{"formula": "monolayer PbI2 contacted by Mo(110)", "xc": "ML-r2SCAN+rVV10", "energy per unit area to separate the interface into unrelaxed slabs [J m-2]": 2.13}
{"formula": "monolayer GaTe on Ir(111)", "xc": "ML-r2SCAN+rVV10", "energy per unit area to separate the interface into unrelaxed slabs [J m-2]": 1.23}